Compound & Space group & System & Theory & Remark & Result \\
\hline
Ge₂NiPd & Pmn2₁ & - & ML-HSE06 & - & estimated energy band gap 0.00 eV \\
Pd & Fm-3m & dilute Sc solute & ML-r2SCAN & - & solution enthalpy referenced to the pure solute element -3.69 eV \\
K3RbLiZn2Cl9 & P63mc & - & ML-r2SCAN+rVV10 & - & electron effective mass 0.49 m0 \\
Al₁₂BiSb₃ & P4/mmm & - & ML-r2SCAN & - & plasma frequency 8.26 eV \\
non-crystalline S-Ge-Se (26 at.% Ge and 20 at.% Se, balance S) & - & - & ML-r2SCAN+rVV10 & a learned potential made the glass & formation energy -0.19 eV/atom \\
(001)-oriented AlCa₂Pt₇Si₃ surface & I-4m2 & - & ML-r2SCAN & - & surface energy 1.39 J/m² \\
ScZrMoO6 & P42nm & - & ML-HSE06 & - & ε_inf 5.19 \\
CaCr₂O₄ & Cmc2₁ & - & ML-r2SCAN+U & without LO-TO splitting & ω_max(Γ) 686 cm⁻¹ \\
Al(111)–SnS₂ monolayer interface & - & - & ML-r2SCAN+rVV10 with HSE06 band edges & this method failed a lab check & electron Schottky barrier 0.88 eV \\
CaSnTe2 & P21/m & - & ML-r2SCAN+rVV10 & - & E_form -1.08 eV/atom \\
Cs₄FI₂W & P-1 & - & ML-r2SCAN+rVV10 & - & estimated energy band gap 0.61 eV \\
Lu₂P₂Rh₅ & P4/mmm & - & ML-r2SCAN & - & plasma frequency 3.42 eV \\
YPu4Si5 & I4/m & (310) surface & ML-LDA & - & work function Φ 3.73 eV \\
crystalline RuW on amorphous HfO2 with 4.5 O/nm² between them & - & - & ML-r2SCAN & a learned potential made the glass & work of separation with slabs frozen at the interface geometry 2.75 J/m² \\
BaCu₂F₂ & I4₁/amd & - & ML-HSE06 & - & ε_inf 4.09 \\
AgBr₆Cs₂Eu & Fm-3m & - & ML-HSE06 & - & estimated energy band gap 0.53 eV \\
SrSn(010) on CaF₂(110) & - & - & ML-r2SCAN+rVV10 & this method failed a lab check & separation work 0.66 J/m² \\
In₀.₁₂₅Al₀.₆₈₇₅Ga₀.₁₈₇₅N/In₀.₀₆₂₅Al₀.₈₁₂₅Ga₀.₁₂₅N heterojunction, coherently strained to (10−10)-oriented GaN & - & - & ML-HSE06 with spin–orbit coupling & this method failed a lab check & VBO (first layer − the second layer) 0.11 eV \\
(10-10)-oriented P₂Sn₂Sr surface & P-3m1 & - & ML-r2SCAN & - & work function Φ 3.27 eV \\
a-Fe-Zr-B (7 at.% Zr and 5 at.% B, balance Fe) & - & - & ML-r2SCAN & a learned potential made the glass & formation energy 0.09 eV/atom \\
As₆Ca₃P₂Rh₈Sr & Pmmm & - & ML-r2SCAN & - & estimated energy band gap 0.00 eV \\
Bi12SiO20 & I23 & Bi and Si on each other's sites, charge: 0 & ML-r2SCAN & - & E_f (close antisite pair) 1.89 eV \\
NP & P2₁2₁2₁ & P-site C (C_P) & ML-HSE06 & further charges may be stable & E(0/-1) - E_VBM 0.84 eV \\
largely disordered Pb₃Al gate electrode on a-ZrO₂ & - & - & ML-r2SCAN & a learned potential made the glass; this method failed a lab check & eWF 3.84 eV \\
(21-31)-oriented Ga₃In₃La₉O₂₄Sc surface & R-3 & - & ML-r2SCAN & - & ionisation energy 5.67 eV \\
ScRuGe & P4/nbm & (212) surface & ML-r2SCAN & - & work function Φ 3.99 eV \\
a-YO₀.₃₃N₀.₇₈/WS₂ monolayer interface & - & - & ML-r2SCAN with hybrid band edges & a learned potential made the glass; this method failed a lab check & conduction band offset (barrier for electrons) 1.58 eV \\
amorphous La63Si28Al9 oxide & - & - & ML-r2SCAN & a learned potential made the glass & formation energy -3.47 eV/atom \\
non-crystalline Hf-Zr-Ta-O (cation ratio Hf:Zr:Ta = 78:15:7) & - & - & ML-r2SCAN+rVV10 & a learned potential made the glass & dens. 8.85 g/cm^3 \\
(001)-oriented BaGeMg₃N₄ surface & Cm & - & ML-r2SCAN & - & ionisation energy 2.29 eV \\
K2Rb4Ga3As6 & P21/c & - & ML-r2SCAN and r2SCAN+rVV10 & - & ε_inf 6.44 \\
Cs₄F₂₄Fr₁₅Rb₅ & C222₁ & - & ML-HSE06 & - & estimated energy band gap 5.96 eV \\